Table 1. Selected properties of Li2Si2Se5. ML-estimated Young modulus: 14 gigapascals
The ML-estimated Young modulus of Ta<sub>0.46</sub>Fe<sub>0.54</sub> (space group #194) is 296 gigapascals.
Update: Zr<sub>2</sub>Y<sub>2</sub>S<sub>2</sub>O<sub>5</sub> ML-estimated modulus of elasticity is 152 gigapascals.
Regarding Zr<sub>0.1</sub>Y<sub>1.9</sub>Cr<sub>2</sub>C<sub>3</sub>, its ML-estimated Young's modulus is 210 GPa.
If I recall correctly, LaGdSeCl<sub>4</sub> has an ML-estimated tensile modulus of 71 GPa.